Wherever a method is named below, the value is a machine-learned estimate of what it would give, not a calculation or measurement. Some random noise has been added.

Result for Mn on N's site next to Pt on Si's site in Si2N2O (Cmc21), ML-HSE06 level, association energy (positive means attraction) for neutral pair from neutral constituents: 4.9 eV.
Estimated segregation energy per atom (most stable interface position minus a position inside the semiconductor) for carbon at a site normally held by Si at the interface of Nb5Si3 on SiGe (100) (remark: an idealized interface) (ML-r²SCAN): about -1.6 eV.
With ML-HSE06, the trap binding energy (last interstitial only, all species neutral, positive if trapped) for a vacant site bordered by one S in substitutional positions in Si (elemental silicon) with an extra iron atom between lattice sites attached is about 3.72 eV.
Our ML-HSE06 estimate of the pairing energy (isolated defects minus complex) for neutral defects for the Fe-Na pair (Fe_{i}–Na_{N}) in sinoite (Si2N2O) is 5.2 eV.
